Estimates for ideal, clean interfaces

β-Mo2N (101) with a cubic ScPt (110) overlayer by surrogate r2SCAN+rVV10 -> work of separation 3.68 J/m²
pyrite-type RuSe2 (100) with a MoSi2-type TaNi2 (001) overlayer by surrogate r2SCAN+rVV10 (remark: this method failed a lab check: work of separation) -> work of separation 2.41 J/m²
Fm-3m CoSi2(111) on P-3m1 SiTe2(0001) by surrogate r2SCAN+rVV10 -> work of separation 1.19 J/m²
Fm-3m Co2FeAl(110) on Pnma CaZrO3(010) by surrogate r2SCAN+rVV10 (remark: this method failed a lab check: work of separation) -> work of separation 1.31 J/m²
P63/mmc AuSn(10-11) on P4/mmm NbRu(111) by surrogate r2SCAN+rVV10 -> work of separation 3.34 J/m²
rhombohedral Ba3As2O8 (01-15) with a tetragonal CuInSe2 (103) overlayer by surrogate r2SCAN+rVV10 -> work of separation 0.98 J/m²
hexagonal MgTe (10-10) with a MoSi2-type TaNi2 (001) overlayer by surrogate r2SCAN+rVV10 (remark: this method failed a lab check: work of separation) -> work of separation 1.6 J/m²
I4/m Ta4N5(001) on Pm-3m Ni3Si(100) by surrogate r2SCAN+rVV10 -> work of separation 3.49 J/m²
monoclinic Ag2SiS3 (001) with a hexagonal ZrB2 (10-11) overlayer by surrogate r2SCAN+rVV10 (remark: this method failed a lab check: work of separation) -> work of separation 1.6 J/m²
trigonal Sc2C (10-10) with a cubic Ba3SnO (111) overlayer by surrogate r2SCAN+rVV10 -> work of separation 1.59 J/m²
Tl (0001) bonded to polar orthorhombic hafnia-structured HfO2 (110) by surrogate r2SCAN+rVV10 (remark: this method failed a lab check: a work of adhesion's change between two substrates) -> work of separation 0.77 J/m²
W(110) on Ga-ended Ti2GaC(0001) (211 MAX structure) by surrogate r2SCAN+rVV10 (remark: this method has passed no lab check, and failed one on pairs that react) -> work of separation 4.51 J/m²